Learned estimates of DFT results for known or invented materials.

Within ML-r2SCAN+rVV10, K3Bi(0001) grown on BaO2(001) (remark: this method failed a lab check) is found to have a W_sep of 0.42 J m-2.
Within ML-r2SCAN+rVV10, amorphous Ba52La48 oxide (remark: a learned potential made the glass) is found to have a modulus of elasticity of 48.0 GPa.